Estimates, from a fitted model

Each compound, then its ML-estimated bulk modulus B [GPa]
BaYGe4N7 [No. 186]: 147
AlS2Tl: 33.2
K4Ca4I10O [No. 15]: 17.2
BaFe3: 49.1
FeNiRh [No. 225]: 188
LiCo2Mo3: 188
Ce7Pt3: 43.6
Cs0.9Ba0.1: 2.28